Estimated by a model fitted to DFT

We ran ML-r2SCAN+rVV10 on the bcc Li (110)/tetragonal Mo₃B₂ (100) interface and found that its ideal work of separation is 2.59 J m⁻².

We ran ML-r2SCAN+rVV10 on the orthorhombic PtGe (011)/orthorhombic Cu₃Sn (001) interface and found that its ideal work of separation is 1.69 J m⁻².

When the orthorhombic AuSn₄ (010)/rock-salt ErAs (100) interface is calculated with ML-r2SCAN+rVV10, the ideal work of separation is 1 J m⁻².

When Ir(111) on SiC(11−20) (4H structure) is calculated with ML-r2SCAN+rVV10 (remark: this method failed its lab check), the ideal work of separation is 4.11 J m⁻².

We ran ML-r2SCAN+rVV10 on Fm-3m ZrN(100) on I41/amd Mo2N(001) and found that its ideal work of separation is 2.33 J m⁻².

We ran ML-r2SCAN+rVV10 on the cubic LaRh₂ (100)/cubic RbF (100) interface (remark: this method failed a lab check: work of separation) and found that its ideal work of separation is 0.64 J m⁻².

We ran ML-r2SCAN+rVV10 on the cubic Fe (100)/fcc Th (100) interface and found that its ideal work of separation is 3.55 J m⁻².

We ran ML-r2SCAN+rVV10 on the body-centered tetragonal In (001)/cubic Y₃Al₅O₁₂ (110) interface (remark: this method failed a lab check: work of separation) and found that its ideal work of separation is 1.26 J m⁻².

When the orthorhombic IrGe (001)/triclinic HfZrO₄ (001) [baddeleyite (001)] interface is calculated with ML-r2SCAN+rVV10 (remark: this method failed a lab check: work of separation), the ideal work of separation is 1.23 J m⁻².

When the C15 HfMo₂ (110)/A15 Cr₃Si (110) interface is calculated with ML-r2SCAN+rVV10, the ideal work of separation is 5.53 J m⁻².

When P4/mmm MnPd(110) on Fm-3m TiN(100) is calculated with ML-r2SCAN+rVV10, the ideal work of separation is 1.79 J m⁻².

We ran ML-r2SCAN+rVV10 on the marcasite-type CuSe₂ (010)/trirutile MgSb₂O₆ (001) interface (remark: this method failed a lab check: work of separation) and found that its ideal work of separation is 0.54 J m⁻².